Estimates, from a fitted model

Columns: ML-estimated Debye temperature [kelvins]; ML-estimated ΔH_f [eV/at.]; ML-estimated atomic volume [Å³]
CsYOS: 267 -2.62 23.5
intermetallic YbTl2 (space group Fd-3m): 136 -0.38 27.7
barium nickel fluoride Ba0.96Ni0.04F2 (space group Fm-3m): 288 -4.08 19.35
intermetallic Hf0.31Ta0.69 (space group Im-3m): 187 -0.05 19.56
intermetallic Mg0.41Pd1.59: 284 -0.38 15.08
Mn5P7Pd9: 268 -0.54 14.40
Sm3Pb0.98Sn0.02Al: 217 -0.57 29.2
magnesium praseodymium carbide MgPr4C: 198 -0.23 27.9
YCu9Ni2: 344 -0.12 13.03
platinum monobromide: 128 -0.21 23.4
rubidium tin phosphide Rb5SnP3: 164 -0.51 35.0
GeAu2: 161 0.00 17.47
intermetallic Ti5Cu6Al: 372 -0.19 14.10
LaAl3Ir2: 313 -0.85 18.08
HfPdCu4: 310 -0.29 13.41
magnesium strontium oxide Mg0.3Sr0.7O: 470 -3.04 14.90